# Neural-network predictions for real and hypothetical materials

Calculations on W₁₅Mg₄Y [Pbam] with ML-r²SCAN yield a plasma frequency of 3.23 eV.
With ML-r²SCAN, we obtain for Ni₂Cu₆Y [Cm] a plasma frequency of 4.05 eV.
Calculations on EuZr2S5 [Pbam] with ML-r2SCAN+U yield a plasma frequency of 0.56 eV.
Calculations on Ru₆Ir₂₁W₂ [Fm3̄m] with ML-r²SCAN yield a plasma frequency of 6.79 eV.
With ML-r²SCAN, we obtain for ZrRh4B [P6/mmm] a plasma frequency of 4.24 eV.
Calculations on La₃SbPO [P2₁/m] with ML-r²SCAN yield a plasma frequency of 1.79 eV.
Calculations on RbPoO3 [Pm-3m] with ML-r2SCAN+U yield a plasma frequency of 4.06 eV.
With ML-r²SCAN, we obtain for Ca9Sc3Ta4Pd6Rh2 [P4mm] a plasma frequency of 2.57 eV.
Calculations on Sn₈Lu₅Te₄Se₁₀ [C2] with ML-r²SCAN yield a plasma frequency of 1.77 eV.
With ML-r²SCAN, we obtain for CrFe4Ni4As6Rh2 [P4/mmm] a plasma frequency of 2.61 eV.
With ML-r²SCAN, we obtain for In₂NbSc₅ [I4/mmm] a plasma frequency of 2.41 eV.
With ML-r2SCAN+U, we obtain for In₄AlHgO₈ [R3m] a plasma frequency of 1.93 eV.
Calculations on SnZn₄Ag₅ [P2] with ML-r²SCAN yield a plasma frequency of 6.31 eV.
With ML-r²SCAN, we obtain for RhMn₃C₃ [Cmcm] a plasma frequency of 2.82 eV.
Calculations on Ca2Y10Se9O3 [I-4] with ML-r2SCAN+rVV10 yield a plasma frequency of 2.03 eV.
With ML-r²SCAN, we obtain for MgZr24In3AgAu3 [P2/m] a plasma frequency of 2.25 eV.
Calculations on Pd₃Y₄As [R3̄m] with ML-r²SCAN yield a plasma frequency of 3.88 eV.
Calculations on Zn₃PtTi₂ [Fmmm] with ML-r²SCAN yield a plasma frequency of 3.21 eV.
Calculations on TlNi₆Hf [P4/mmm] with ML-r²SCAN yield a plasma frequency of 2.93 eV.
Calculations on Zn₃Ir₉Y [C2/m] with ML-r²SCAN yield a plasma frequency of 3.14 eV.
With ML-r²SCAN, we obtain for In₂Rh₃Mn₂ [R3̄m] a plasma frequency of 3.89 eV.
With ML-r²SCAN, we obtain for Ir3Ga4Al [P-4n2] a plasma frequency of 2.04 eV.
With ML-r²SCAN, we obtain for W₇IrCr₄Hf₂ [Pmma] a plasma frequency of 3.40 eV.
With ML-r²SCAN, we obtain for Sr3Hf4Zr3Sc3Ag3 [P2/m] a plasma frequency of 2.09 eV.